1. La4H3ClO7 (No. 11), point defect Si_H: ML-r2SCAN+rVV10 with HSE06 band edges (remark: further charges may be stable) transition level above valence band (+1/0) 4.05 eV
2. K4MgBi2 (No. 166), point defect Bi_Mg: ML-r2SCAN+rVV10 with HSE06 band edges (remark: further charges may be stable) transition level above valence band (+1/0) 0.58 eV
3. ScAsO4 (I41/amd), Mn on Sc's site: ML-HSE06 (remark: further charges may be stable) transition level above valence band (+1/0) 0.81 eV
4. ordered Sr0.5Ba1.5Ge (No. 26), point defect B_Ge: ML-r2SCAN with HSE06 band edges (remark: further charges may be stable) transition level above valence band (+1/0) 0.16 eV
5. RbBaB3O6 (No. 182), point defect N_O: ML-HSE06 (remark: further charges may be stable) transition level above valence band (+1/0) 0.39 eV
6. RbTmO2 (No. 166), point defect N_O: ML-HSE06 (remark: further charges may be stable; 4f levels left out) transition level above valence band (+1/0) 1.32 eV
7. Cs2Sr2GeBi2Pd (C2/m), Ta on Ge's site: ML-r2SCAN with HSE06 band edges (remark: further charges may be stable) transition level above valence band (+1/0) 0.69 eV
8. Tl3AlP4 (No. 121), point defect Pb_Tl: ML-r2SCAN with HSE06 band edges (remark: further charges may be stable) transition level above valence band (+1/0) 0.73 eV